Estimated by a model fitted to DFT

When an Al–Mo defect pair (AlGa–MoGa) in wurtzite GaN is calculated with ML-estimated HSE06, the binding energy (Fermi energy at the valence band edge, energy cost of separating the pair) is -0.16 eV.
We ran ML-estimated HSE06 on a Si–C defect pair (Si(W)–C(i)) in 2H-WSe2 (P6_3/mmc) and found that its binding energy (Fermi energy at the valence band edge, energy cost of separating the pair) is 1.48 eV.